(010)-oriented CaNiO2 surface [Ibam], from the bulk band edges | ML-HSE06 hybrid DFT | ionization potential 4.67 eV
Pt3Sn(111)/YB6(111) (calcium hexaboride structure) | ML-r2SCAN+rVV10 (remark: this method failed a lab check) | work of separation 2.40 J/m²
Os(0001)/Mo-terminated Mo3Si(001) (A15 structure) | ML-r2SCAN+rVV10 (remark: this method failed a lab check) | work of separation 4.64 J/m²
(001)-oriented Mn23SiRh7C7 surface [P-4m2] | ML-r2SCAN meta-GGA | adsorption energy of S by r2SCAN -2.19 eV
ScCu2Ga/BeTe(110) stack | ML-r2SCAN meta-GGA | interface energy -0.08 J/m²
GaSb/In0.875Ga0.125As0.8125Sb0.1875 heterostructure (substrate: InAs(001)) | ML-HSE06 + spin-orbit coupling (remark: this method failed a lab check) | hole barrier from the first layer into the second 0.40 eV
(101)-oriented PrPdSn surface [Pnma] | an ML model of the study of adsorption in HSE06+D4 (starting from r2SCAN+rVV10's structures) | adsorption energy of O by HSE06+D4 -1.29 eV
SrGeP2O8 [P1] | ML-r2SCAN meta-GGA | electronic permittivity 2.81
CoAl(110)/Mo2C(101) (ζ-Fe2N structure) | ML-r2SCAN+rVV10 (remark: this method failed a lab check) | work of separation 3.66 J/m²
HgZn2GeP2Ca2 [P-1], temperature: 300 | ML-r2SCAN meta-GGA | mean lattice thermal conductivity with one isotope of each element at 300 K by the Boltzmann equation in r2SCAN 1.67 W/(m K)
Rb2CdGeSe4 [Fddd], Fe on Cd's site | ML-r2SCAN with HSE06 band edges (remark: further charges may be stable) | transition level above valence band (+1/0) 0.81 eV
UFe4Al8 [I4/mmm] | ML-r2SCAN meta-GGA | plasma frequency 2.83 eV
TiH2 on β-Ga2O3(-201) | ML-r2SCAN meta-GGA | interface energy -2.09 J/m²
ScGe/ZnS(001) stack | ML-r2SCAN meta-GGA | interface energy -1.00 J/m²
CdCr2Se3S [Imm2] | ML-r2SCAN meta-GGA | hole mass 1.43 m_e
Hg2SrCl6 [Fm-3m], (111) surface, from the bulk band edges | ML-r2SCAN+rVV10 | ionization potential 7.59 eV
Sr2ZnF6 [Cmce] | ML-r2SCAN meta-GGA (remark: without LO-TO splitting) | top optical phonon 484 cm⁻¹
Sc4Fe4CoSi2 [P63/m] | ML-r2SCAN meta-GGA | shear modulus 66 GPa
La5Co2Ni [I4/mcm] | ML-r2SCAN meta-GGA | energy of formation -0.02 eV per atom
amorphous Co70B22Hf8 | ML-r2SCAN meta-GGA (remark: a learned potential made the glass) | density 9.30 g/cm³
Li9Ga2N5 [P-1] | ML-r2SCAN meta-GGA | energy of formation -0.58 eV per atom
kesterite-type Cu2ZnSnS4(100) grown on cubic MgAl2O4(110), fit 2 | ML-r2SCAN+rVV10 with HSE06 band edges | valence offset (film less substrate) 2.89 eV
BaCaUAg2S6 [P21/c] | ML-r2SCAN+rVV10 | mean electron mass 13.8 electron masses
SrTa3NbO8 [P3] | ML-r2SCAN meta-GGA | shear modulus 78 GPa